* Au₂Ga₃InLa₃ [P3m1]: ML-r²SCAN imaginary part of the interband dielectric function at 0.75 eV 39
* Sr3Au2Sb4 [C2/m]: ML-r2SCAN+rVV10 imaginary part of the interband dielectric function at 0.75 eV 19
* SrZrAg₂ [I4/mmm]: ML-r²SCAN imaginary part of the interband dielectric function at 0.75 eV 37
* YNiIn2 [I4mm]: ML-r²SCAN imaginary part of the interband dielectric function at 0.75 eV 39
* Ni₄Rh₆Zr [P6̄m2]: ML-r²SCAN imaginary part of the interband dielectric function at 0.75 eV 93
* RhMg₂Ge [P6₃/mmc]: ML-r²SCAN imaginary part of the interband dielectric function at 0.75 eV 15
* FeSmP [P4/nmm]: ML-r²SCAN imaginary part of the interband dielectric function at 0.75 eV 37
* BaScAu2 [P-3m1]: ML-r²SCAN imaginary part of the interband dielectric function at 0.75 eV 34
* BeRh₄Y₅ [P4/mmm]: ML-r²SCAN imaginary part of the interband dielectric function at 0.75 eV 53
* RhMg₄N [P2/c]: ML-r²SCAN imaginary part of the interband dielectric function at 0.75 eV 26
* Zn₂PtTa₈ [C2/m]: ML-r²SCAN imaginary part of the interband dielectric function at 0.75 eV 65
* TaBi₂YO₈ [Cmmm]: ML-r²SCAN imaginary part of the interband dielectric function at 0.75 eV 1.6
* Sn₁₀Mg₂Pt [Fmmm]: ML-r²SCAN imaginary part of the interband dielectric function at 0.75 eV 91
* Al₂Zn₂Au₄Ba₃ [P3̄m1]: ML-r²SCAN imaginary part of the interband dielectric function at 0.75 eV 35
* Ba₂Rh₅Mg₂Sb [P4/mbm]: ML-r²SCAN imaginary part of the interband dielectric function at 0.75 eV 30
* WTiC [R3m]: ML-r²SCAN imaginary part of the interband dielectric function at 0.75 eV 46
* AuAgTa₆ [Pm3̄]: ML-r²SCAN imaginary part of the interband dielectric function at 0.75 eV 56
* Sn₆Zn₅Ba₆Sb₇ [R3m]: ML-r²SCAN imaginary part of the interband dielectric function at 0.75 eV 7
* YLa₃Sb₄ [I4/mmm]: ML-r2SCAN+rVV10 imaginary part of the interband dielectric function at 0.75 eV 8
* Pt₄Ag₆Mn₂Ta₉ [I4/mmm]: ML-r²SCAN imaginary part of the interband dielectric function at 0.75 eV 55
* Sr2Mn4Zn5Ni7Sb2 [I4/mmm]: ML-r²SCAN imaginary part of the interband dielectric function at 0.75 eV 40
* AgBa₂Ge₃ [Imm2]: ML-r²SCAN imaginary part of the interband dielectric function at 0.75 eV 17
* Ga₂Au₁₅Y₂ [R3̄m]: ML-r²SCAN imaginary part of the interband dielectric function at 0.75 eV 71
* Sc₄SbAsTe₂ [P2/m]: ML-r²SCAN imaginary part of the interband dielectric function at 0.75 eV 5